Estimated by a model fitted to DFT

hexagonal La2O3 (P-3m1), complex of a C_O substitution and substitutional W on the La sublattice by surrogate HSE06 (remark: shallow levels aren't counted) -> ε(+2/+1) referenced to the valence band edge 2.71 eV